Approximate values from a learned model for materials that may not exist

Q: What does ML-r2SCAN+rVV10 give for ordered BeTe0.5Se0.5 in I-42d?
A: The specific heat at constant volume at 298 K is 0.358 kJ/(kg K).

Q: What does ML-r2SCAN+U give for HoPTeO6 in P-31c?
A: The specific heat at constant volume at 298 K is 0.384 kJ/(kg K).